Predictions of a model fitted to DFT for possibly hypothetical materials (not calculations).

Crystal  Theory  Remark  W_sep (unrelaxed) [J/m2]
crystalline Nb3Ni/a-ZrO2 interface, interfacial oxygen 2 nm⁻²  ML-r2SCAN meta-GGA  a learned potential made the glass  3.59
crystalline Ta3ZrC4 on amorphous Al2O3  ML-r2SCAN meta-GGA  a learned potential made the glass  1.40
Hf3Pt/a-SiO2 interface  ML-r2SCAN meta-GGA  a learned potential made the glass  2.97
ZrBe/a-SiO2 interface  ML-r2SCAN meta-GGA  a learned potential made the glass  2.95